Compound & Space group & System & Theory & Remark & Result \\
\hline
Mg4MnB10 & P6/mmm & - & ML-r2SCAN & - & formation enthalpy -0.21 eV/atom \\
copper (Cu) & - & isolated P solute atom & ML-r2SCAN & - & E$_{sol}$ relative to the pure solute element 0.19 eV \\
R-3c LaAlO3(10-14) on P-3m1 BaMg2Sb2(0001) & - & - & ML-r2SCAN+rVV10 & this method failed a lab check & separation work 1.02 J/m2 \\
amorphous 72.4Al$_2$O$_3$·27.6SiO$_2$ & - & - & ML-r2SCAN+rVV10 & a learned potential made the glass & ΔE$_f$ -3.17 eV/atom \\
BaRuGe3 & I4mm & Ru and Ge on each other's sites, charge: 0 & ML-r2SCAN & - & ΔE for site exchange of a nearby atom pair 1.47 eV \\
Sr2GeSiAs4 & I-4 & (112) surface & ML-r2SCAN+rVV10 & - & surface energy γ 0.69 J/m2 \\
zirconium molybdate (ZrMo$_2$O$_8$) & C2/m, monoclinic & H$_{\mathrm{i}}$, in the growth that favours it most & ML-r2SCAN+rVV10 with HSE06 band edges & further charges may be stable & formation energy with the Fermi level at midgap -0.32 eV \\
orthorhombic IrGe(011)/cubic SrTiO$_3$(110) stack & - & - & ML-r2SCAN+rVV10 & this method failed a lab check & separation work 1.05 J/m2 \\
MgAg/β-Ga$_2$O$_3$(100) & - & - & ML-r2SCAN with HSE06 band edges & this method failed a lab check & n-SBH 0.09 eV \\
stack of two TaPd$_2$Se$_3$ monolayers & - & - & ML-r2SCAN+rVV10 & this method failed a lab check & interfacial work of separation 0.368 J/m2 \\
SnNb$_5$As$_2$ & P312, trigonal & - & ML-r2SCAN & - & formation enthalpy -0.45 eV/atom \\
In$_2$PbO$_4$ & Fd$\bar{3}$m, cubic & - & ML-HSE06 & - & estimated E$_{gap}$ 2.97 eV \\
IrNiMnEuO$_6$ & P2$_1$/m, monoclinic & - & ML-r2SCAN+U & - & shear elastic modulus 65 GPa \\
Ga$_2$NbTa & Pmc2$_1$, orthorhombic & - & ML-r2SCAN & - & estimated E$_{gap}$ 0.00 eV \\
(010)-oriented CuCaP$_2$O$_7$ surface & P$\bar{1}$, triclinic & from the bulk band edges & ML-HSE06 & - & E$_{vac}$ − E$_{VBM}$ 8.41 eV \\
H in Ag at 600 K & - & - & ML-r2SCAN & - & grain-boundary segregation free energy ΔG$_{seg}$ 0.00 eV \\
Mg4Zr3Al5Cu9 & Amm2 & - & ML-r2SCAN & - & formation enthalpy -0.28 eV/atom \\
Pt$_{12}$Fe$_2$Mg$_6$LaSr$_3$ & R3m, rhombohedral & - & ML-r2SCAN & - & ħω_p 2.78 eV \\
Zr$_5$Y$_3$ON$_9$ & Pbcm, orthorhombic & - & ML-r2SCAN & - & electron band mass 0.51 m_e \\
ZrIr$_3$/Si(110) & - & - & ML-r2SCAN with HSE06 band edges & this method failed a lab check & n-SBH 0.54 eV \\
CaSrSi & Pnma, orthorhombic & - & ML-r2SCAN & without LO-TO splitting & highest-frequency Γ mode without LO–TO splitting 245 cm-1 \\
NaNbO3/SrZrO3 on SrZr0.5Ti0.5O3(001) & - & - & an ML model of a dielectric-dependent hybrid+SOC & this method failed a lab check & ΔE$_c$ (SrZrO$_3$ relative to NaNbO$_3$) 2.18 eV \\
Ba$_3$NF$_3$ & P2$_1$/m, monoclinic & C$_{\mathrm{N}}$ & ML-r2SCAN with HSE06 band edges & further charges may be stable & (0/1-) thermodynamic transition level above the valence band edge 1.71 eV \\
Al2O3 & Pbca & Cd on O's site, in the growth that favours it most & ML-r2SCAN with HSE06 band edges & further charges may be stable & formation energy with the Fermi level at midgap 5.83 eV \\